Rough figures, taken from calculations and perturbed at random.

The approximate r²SCAN+rVV10 with HSE06 band edges prediction for the electron barrier from the lower sheet into the upper of BiBrTe on ZrNBr is about 0.00 eV.
According to approximate HSE06 (Ansatz, unrelaxed, k points: 2), the shift of the electron barrier for the B-on-Si defect in atomic layer 2 (site 2, next to 4 Si atoms) of the Si/amorphous Ni0.50Si0.50 junction, sample 3 equals about 0.32 eV.
The predicted migration barrier (along [0 1 0]) for Li migration by the interstitial mechanism in YF3 (Pnma, orthorhombic, charge +1), using approximate r²SCAN, is 1.15 eV.
Checked the approximate HSE06 transition level above valence band (0/-1) for the Si_C–V_C complex in cubic diamond (C) and got about 1.44 eV.
